Calculated results with some random noise added

HfZrO4 in Pc, missing O atom beside a C atom occupying an O site, an ordered alloy | approximate HSE06 (remark: the host may rearrange around C_O–v_O(+8); C_O–v_O(+8) may not be converged; the host may rearrange around C_O–v_O(+6); C_O–v_O(+6) may not be converged) | position of the +8/+6 level above the VBM 3 eV
polar orthorhombic HfO2, vacancy-assisted Al on Hf sites (with V_Hf) in the -5 charge state | approximate r2SCAN (remark: The guest and the vacancy have formal charges of one sign, so they may repel, and be kept together only by the definition) | hopping barrier for long-range diffusion (along [0 0 1]) 2.41 eV
Si-I, Ga on Si's site next to Pt on Si's site | approximate HSE06 | ε(+1/0) above the valence band maximum 0.17 eV